Estimated by a model fitted to DFT

When the nearest-neighbour configuration of a single Ga atom replacing Si and Pd substituting for Si in diamond cubic Si is calculated with estimated HSE06, the binding energy (positive if they attract) (Ga_Si(-1) + Pd_Si(+2) → Ga_Si–Pd_Si(+1)) is 1.2 eV.
When As on Hf's site next to interstitial F in monoclinic HfO2 is calculated with ML-predicted HSE06, the E_B (neutral) is 2.84 eV.